Machine-learning estimates, not calculations

compound; symmetry; case; method; remark; result
diamond-cubic Ge; #227; vanadium at a substitutional site neighboring a cobalt interstitial; ML-hybrid DFT (HSE06); -; binding energy of the complex (vanadium(Ge)• + Co(i)• → (vanadium(Ge)–Co(i))••, positive = bound) 0.04 eV
monoclinic ZrO2; -; interstitial Cu paired with a Zr interstitial; ML-predicted HSE06; shallow levels aren't counted; thermodynamic -1/-2 level above the valence band 5.16 eV
HfZrO4; Pc; Re interstitial [+1], ordered ferroelectric; ML-predicted HSE06; -; energy barrier for diffusion (excluding formation) 2.39 eV
periclase (MgO); -; scandium replacing a magnesium atom next to a Fe_i interstitial; ML-HSE06; -; fixed-charge binding energy for Sc_Mg(+1) + Fe_i(+1) → Sc_Mg–Fe_i(+2) -0.44 eV
HfO2; Pca21; nearest-neighbor pair of Sn substituting for Hf and a C_O substitution; surrogate HSE06; -; binding energy, neutral complex from neutral partners 0.95 eV
wurtzite AlN; P63mc; substitutional titanium on the aluminum sublattice next to an extra, interstitial sodium atom; ML-estimated HSE06; shallow levels aren't counted; +2/+1 thermodynamic level (from VBM) 2.83 eV
θ-Al2O3; C2/m; Ag_Al substitutional defect and one Zn atom in place of a host Al atom side by side; ML-HSE06; -; binding energy evaluated at mid-gap -0.92 eV
silicon; -; Zn occupying one Si site paired with the O-on-Si substitution at nearest-neighbour distance; ML-estimated HSE06; shallow levels aren't counted; 0/-1 level, VBM-referenced 1.09 eV
Y2O3; -; +3 state of Co on interstitial sites, bixbyite; ML-HSE06; -; migration barrier 1.71 eV
YF3; -; S on interstitial sites [+2], orthorhombic; surrogate r2SCAN; -; migration energy 1.34 eV
rhombohedral LaAlO3; -; Mo_i^+4; ML-predicted r2SCAN; -; energy barrier for diffusion (excluding formation) 2.47 eV
tetragonal SrTiO3; -; W_Ti-Y_Sr complex; estimated HSE06; shallow levels aren't counted; transition level above valence band (+3/+2) 3 eV
zinc-blende ZnSe; -; F on Se's site next to Mg on Zn's site; estimated HSE06; -; complex binding energy for total charge +1 0.46 eV
beta-Si3N4; -; Ga on the Si site paired with Zr substituting for Si; estimated HSE06; -; binding energy (positive if they attract) (Fermi level at the valence band's top) 0.08 eV
wurtzite GaN; -; single Zr atom replacing Ga as a nearest neighbour of Zn substituting for Ga; ML-HSE06; -; reaction energy gain for Zn_Ga(-1) + Zr_Ga(+1) → Zn_Ga–Zr_Ga(0) 0.57 eV
beta-Ga2O3; -; single Sr atom replacing Ga in the first coordination shell of Sn on the Ga sublattice; estimated HSE06; shallow levels aren't counted; (+1/0) level measured from the valence band maximum 0.62 eV
4H-SiC; -; nearest-neighbour pair of one Cl atom in place of a host C atom and an interstitial N atom; ML-HSE06; -; pair binding energy at total charge -1 1.36 eV
bixbyite In2O3; Ia-3; empty In lattice site and Sb at a site normally held by In on neighbouring sites; surrogate HSE06; shallow levels aren't counted; transition level above valence band (+3/+2) 0.13 eV
2H-WSe2; P63/mmc; Mo on the W site next to a C interstitial; estimated HSE06; -; charge-neutral pair binding energy 0.19 eV
InP; F-43m; interstitial I diffusion, zinc-blende, charge +3; ML-predicted r2SCAN; -; activation energy for migration 1.55 eV
zincite (ZnO); -; nearest-neighbour pair of Se substituting for O and one Si atom in place of a host O atom; ML-predicted HSE06; shallow levels aren't counted; CBM-referenced depth of ε(+2/+1) 1.43 eV
zinc-blende CdTe; -; Co_i with charge +1; ML-predicted r2SCAN; -; migration barrier 0.54 eV
bcc Nb; -; vacancy-assisted Fe on Nb sites (with V_Nb); estimated r2SCAN; -; rate-limiting migration barrier 1.14 eV
hexagonal La2O3; -; Re on La's site next to interstitial K; ML-HSE06; -; binding energy (positive if they attract) (Re_La(-1) + K_i(+1) → Re_La–K_i(0)) 0.62 eV